Surrogate-model predictions (not calculations)

When the (010) surface plane of As2BaCu2 (Cmm2) is calculated with ML-RPBE, the RPBE adsorption energy of N is 1.10 eV.

When BBi3Ir2O10 (P21/c) is calculated with ML-HSE06, the high-frequency dielectric constant is 8.2.

We ran ML-r²SCAN on FeSr8Y2Zn4Zr5 (P4/mmm) and found that its ωp is 2.05 eV.

We ran ML-r²SCAN on a V_Ba^{0} center in BaSiO3 (barium metasilicate) (C2/c) (Ba-rich limit) and found that its defect formation energy is 11.55 eV.

We ran ML-r²SCAN on Ni2Ga3/InAs(100) and found that its interface energy is 1.07 J m-2.

We ran ML-r²SCAN on Mg2Ru3Se8Ti (R-3m) (remark: without LO-TO splitting) and found that its highest-frequency Γ mode without LO–TO splitting is 313 cm⁻¹.

When the (100) surface plane of Ba2BrP7 (P21/m) is calculated with ML-r2SCAN+rVV10, the surface energy is 0.40 J m-2.

When Cd2HgSSe2 (Cmc21) is calculated with ML-r2SCAN+rVV10, the κL (avg., isotopically pure, 300 K, r2SCAN-BTE) is 0.85 W/m·K.

We ran ML-r²SCAN on S0.45Ge0.34As0.21 glass (remark: a learned potential made the glass) and found that its static dielectric constant is 12.1.

When half-Heusler IrNbSn is calculated with ML-r²SCAN (remark: without LO-TO splitting), the highest-frequency Γ mode without LO–TO splitting is 204 cm⁻¹.

We ran ML-RPBE on the (100) surface of HgP4 (P21/c) and found that its RPBE adsorption energy of C is 4.04 eV.

We ran ML-HSE06 on a Sb_Sn center in S3SeSn4 (P-1) (remark: further charges may be stable) and found that its (+1/0) level relative to the valence band maximum is 1.16 eV.

When C10H16N2In4 (P-1) is calculated with ML-r2SCAN+rVV10, the formation energy from the elements is -0.03 eV per atom.

We ran ML-r2SCAN+rVV10 and HSE06 on As7K5Li35NO8 (P-4m2) and found that its εs is 12.6.

When the (21-30) surface plane of ZnS (zinc sulfide) (P63mc) is calculated with ML-r2SCAN+rVV10, the surface energy is 0.69 J m-2.

We ran ML-r2SCAN+rVV10 on C10H13BiS2O2 (C2/c) and found that its hole effective mass is 4.0 mₑ.

When Al0.53Si0.36Li0.11O1.57 glass is calculated with ML-r2SCAN+rVV10 (remark: a learned potential made the glass), the density is 2.65 g/cm^3.

When La2Ni15Rh2 (Fm-3m) is calculated with ML-r²SCAN, the ωp is 2.83 eV.

When the (11-24) surface plane of Ba3Cr4S9Si4 (P31c) (from the bulk band edges) is calculated with ML-HSE06, the VBM depth below vacuum is 4.56 eV.

We ran ML-r2SCAN with HSE06 band edges on Ca on Mn's site in Ca2Mn3O8 (R-3m) (in the growth that favours it most) (remark: further charges may be stable) and found that its formation energy with the Fermi level at midgap is 4.15 eV.

When Sb0.35Te0.34Ge0.31 glass is calculated with ML-r2SCAN with HSE06's shift (remark: a learned potential made the glass; this method failed a lab check), the predicted E_Tauc is 0.29 eV.

When Au2MnSn3 (R3m) is calculated with ML-r²SCAN, the ωp is 5.31 eV.

When an Y_Sr center in Bi2O7Sr2 (Imma) is calculated with ML-HSE06 (remark: further charges may be stable), the (+1/0) level relative to the valence band maximum is 1.68 eV.

When Fe0.53Co0.22B0.19Bi0.06 glass is calculated with ML-r²SCAN (remark: a learned potential made the glass), the density is 8.07 g/cm^3.

When Ta0.63Bi0.37O2.13 glass is calculated with ML-r2SCAN with HSE06's shift (remark: a learned potential made the glass; this method failed a lab check), the predicted E_Tauc is 4.16 eV.

We ran ML-HSE06 on CH3ClH3C4H5O6 (P1) and found that its predicted VBM–CBM gap is 6.53 eV.

We ran an ML model of the study of a defect (r2SCAN+rVV10, against HSE06's band edges) on Ni on Cu's site in Cu2Ga2Te3S (C2) (remark: further charges may be stable) and found that its defect formation enthalpy at mid-gap EF under the growth conditions most favourable to the defect is 0.57 eV.

When Cu25Ge3Hf7Sb3 (P-43m) is calculated with ML-r²SCAN, the ωp is 1.89 eV.

We ran ML-r2SCAN+rVV10 on the (011) surface plane of O4RbSTl (Cmcm) and found that its VBM depth below vacuum is 5.65 eV.

When a V_Al^{0} center in Al2Ni9Zr (R-3m) (Al-rich limit) is calculated with ML-r²SCAN, the defect formation energy is 3.19 eV.

We ran ML-r2SCAN+rVV10 on CdBr2O6 (2L) (remark: this method failed a lab check) and found that its reversible work of separation per unit interface area is 0.557 J m-2.

When AsGdO5Sr (P-1) is calculated with ML-r2SCAN+U, the shear modulus of elasticity is 41.4 GPa.